ML-r2SCAN predicts that non-crystalline Ti₁₀.₈Ta₉.₅Zr₇.₆Hf₃.₈O₆₈.₃ (remark: a learned potential made the glass) has a static dielectric constant of 22.8. ML-r2SCAN gives non-crystalline Zr₁₆.₇Si₁₃.₆Ba₄.₅O₆₅.₂ (remark: a learned potential made the glass) a static dielectric constant of 12.7. ML-r2SCAN gives non-crystalline Zr–B–O–N (34.5 at.% Zr, 3.8 at.% B, 35.8 at.% O and 25.9 at.% N) (remark: a learned potential made the glass) a static dielectric constant of 27.2. ML-r2SCAN gives amorphous 48.1P₂O₅–35.6ZnO–16.3HfO₂ (mol%) (remark: a learned potential made the glass) a static dielectric constant of 6.46. ML-r2SCAN predicts that non-crystalline Sn₁₃.₈In₉.₁Ge₉.₁Mg₄.₄O₆₃.₇ (remark: a learned potential made the glass) has a static dielectric constant of 13.1. ML-r2SCAN predicts that non-crystalline GeSeS (atomic ratio Ge:Se:S = 16:66:18) (remark: a learned potential made the glass) has a static dielectric constant of 7.04. ML-r2SCAN gives non-crystalline Si–Y–O–N (32.4 at.% Si, 8.6 at.% Y, 21.8 at.% O and 37.2 at.% N) (remark: a learned potential made the glass) a static dielectric constant of 10.2. ML-r2SCAN predicts that amorphous La51Mg44Ti5 oxide (remark: a learned potential made the glass) has a static dielectric constant of 20.6. ML-r2SCAN predicts that non-crystalline Zr–Hf–Ga–La–O–N (29.61 at.% Zr, 4.18 at.% Hf, 3.42 at.% Ga, 0.76 at.% La, 38.47 at.% O and 23.58 at.% N) (remark: a learned potential made the glass) has a static dielectric constant of 26.9. ML-r2SCAN predicts that non-crystalline SnSiSbTe (atomic ratio Sn:Si:Sb:Te = 3:40:8:49) (remark: a learned potential made the glass) has a static dielectric constant of 15.2. ML-r2SCAN gives non-crystalline Si₂₁.₄Nb₆.₉Al₄.₆O₆₇.₁ (remark: a learned potential made the glass) a static dielectric constant of 5.76. ML-r2SCAN gives non-crystalline SiBN:H (24 at.% Si, 18 at.% B, 23 at.% N and 35 at.% H, ρ = 2.170 g/cm³) (remark: a learned potential made the glass) a static dielectric constant of 8.1.